the interface of BaxSr1−xTiO3 (x = 0.5) with SrHfxTi1−xO3 (x = 0.5), pseudomorphic on SrTiO3(001) was studied in an ML model of a dielectric-dependent hybrid+SOC (remark: this method failed a lab check), where its electron barrier from the first layer into the second equals 0.90 eV.
Within ML-r²SCAN, Ni3RhSi2 [Pmc21] is found to have a bulk modulus of 224 GPa.
Within ML-r²SCAN+D4, monoclinic PoGeSe4 [Cm] is found to have a shear modulus of 11.4 GPa.
Within ML-r²SCAN+rVV10, non-crystalline silicon bismuth boron oxynitride (Bi/(Si+Bi+B) = 0.31, B/(Si+Bi+B) = 0.09, N/(N+O) = 0.18) (remark: a learned potential made the glass) is found to have a Young's modulus of 67 GPa.
the interface of β-(AlxIn1−x)2O3 (x = 0.75) with β-(AlxGa1−x)2O3 (x = 0.75), pseudomorphic on β-Ga2O3(−201) was studied in an ML model of a dielectric-dependent hybrid+SOC (remark: this method failed a lab check), where its hole barrier from the first layer into the second equals 0.32 eV.
monolayer HfSe2 on ZrTe2 was studied in ML-r²SCAN+rVV10, where its unrelaxed work of separation equals 0.24 J/m².
Within ML-r²SCAN+rVV10, triclinic Sr10As6O26 [P1] is found to have a formation energy of -2.54 eV/atom.
Within ML-r²SCAN+rVV10, a film of TbAs(100) on Bi2Te3(0001) (remark: this method failed a lab check) is found to have a work of separation of 0.47 J/m².
In0.1875Al0.125Ga0.6875As0.9375P0.0625/In0.375Al0.625P on AlAs(001) was studied in ML-HSE06+SOC (remark: this method failed a lab check), where its electron barrier from the first layer into the second equals 0.09 eV.
ZrSe3 [P21/m] (at 300 K) was studied in ML-r²SCAN+rVV10, where its isotopically pure lattice thermal conductivity equals 4.9 W/(m K).
Within ML-r²SCAN, monoclinic Rh3KCs2F12 [Cc] is found to have a hole mass of 17.1 m_e.
Within ML-r²SCAN+rVV10 with HSE06 band edges, a film of Sr2Sn(100) on Al4C3(0001) is found to have a valence offset (film less substrate) of 1.77 eV.
Within ML-r²SCAN, a neutral cesium vacancy defect in orthorhombic CsAs2S3 [Pmmn] (Cs-rich) is found to have a formation energy of 4.06 eV.
trigonal RbSiIO6(0001) [P312] was studied in ML-r²SCAN, where its ionization energy equals 4.70 eV.
Within an ML model of the study of adsorption in HSE06+D4 (starting from r²SCAN's structures), tetragonal Ni5Co3Fe2Ga5V5(1 0 1) [P-42m] is found to have an adsorption energy of O by HSE06+D4 of -1.88 eV.
Within ML-r²SCAN+rVV10 with HSE06 band edges, an Au(100)/GaP(110) stack (remark: this method failed a lab check) is found to have an electron barrier of 1.36 eV.